AgHg2BS4 in Pmn21, C on S's site by ML-r2SCAN, against HSE06's band edges => energy separation between the deepest defect level and the nearest band edge 0.62 eV
SnSb4Pt4Pb3 in P2/m by ML-r²SCAN => SOC-corrected cohesive energy 3.65 eV/atom